These calculated values have been blurred a little, so none is exact

m-hafnium oxide, Ba on the Hf site neighboring Mg on the Hf site (Ba_Hf–Mg_Hf); approximate HSE06 (remark: the host may rearrange around Ba_Hf–Mg_Hf(0); the host may rearrange around Ba_Hf(0)); pair binding energy for (Ba_Hf–Mg_Hf)⁰ formed from Ba_Hf⁰ + Mg_Hf⁰ (positive means attraction): 1.62 eV